compound; symmetry; method; conduction-band effective mass [m_e]
triclinic C16Cl16FN3O4; P-1, No. 2; ML-r2SCAN+rVV10; 9.0
orthorhombic EuRb2Cl4; Pbam, No. 55; ML-r2SCAN+rVV10; 0.47
monoclinic V2InFeO8; C2/m, No. 12; ML-r2SCAN+U; 8.4
tetragonal SnTi4O10; P42/mnm, No. 136; ML-r2SCAN+rVV10; 1.45
Tm3FeC2Se2; P-43n; ML-r²SCAN; 2.08
ZrGeF6; P2/c; ML-r2SCAN+rVV10; 3.5
BaSrY4O8; Imm2; ML-r2SCAN+U; 0.70
monoclinic Mg5Si15Ge4As6; P2/m, No. 10; ML-r²SCAN; 0.35
Ba2MnGeO4; Pc; ML-r2SCAN+U; 0.98
triclinic C12H11Cl2N5O2; P-1, No. 2; ML-r2SCAN+rVV10; 7.7
rhombohedral InTl2Na3Br8; R-3m, No. 166; ML-r2SCAN+rVV10; 0.79
monoclinic AuZn2SbO6; C2/m, No. 12; ML-r²SCAN; 1.46